Machine-learning estimates, not calculations

When the yttrium(0001)/strontium molybdate(IV) (110) interface is calculated with surrogate r²SCAN+rVV10 (remark: this method has passed no lab check, and failed one on pairs that react), the work of separation is 3 J/m².
We ran surrogate r²SCAN+rVV10 on the rhenium(0001)/ruthenium monosilicide (110) interface (remark: this method has passed no lab check, and failed one on pairs that react) and found that its work of separation is 4.68 J/m².
When fcc nickel(111)/CsCl-type YbPd(111) is calculated with surrogate r²SCAN+rVV10, the work of separation is 3.15 J/m².
When orthorhombic BaPd(010)/tetragonal Nb4N5(100) is calculated with surrogate r²SCAN+rVV10, the work of separation is 1.55 J/m².